Machine-learning estimates, not calculations

crystal; symmetry; system; theory; remark; result
monoclinic HfO2; -; Nb on Hf's site next to interstitial Cu; ML-estimated HSE06; shallow levels aren't counted; +3/+2 thermodynamic level (from VBM) 2.08 eV
wurtzite GaN; -; Te in place of one N atom beside substitutional Si on the Ga sublattice; ML-HSE06; -; energy released by the reaction Si_Ga(+1) + Te_N(+1) → Si_Ga–Te_N(+2) -0.61 eV
4H-SiC; -; substitutional In on the C sublattice paired with P in place of one Si atom; surrogate HSE06; -; energy lowering upon pairing, In_C(+1) + P_Si(+1) → In_C–P_Si(+2) 0.36 eV
wurtzite AlN; -; Hf on Al's site next to interstitial Cr; estimated HSE06; shallow levels aren't counted; 0/-1 thermodynamic level (from VBM) 5.14 eV
α-Al2O3; R-3c; As on Al's site next to Mo on Al's site; estimated HSE06; -; binding energy (Fermi level at the valence band's top) -2.34 eV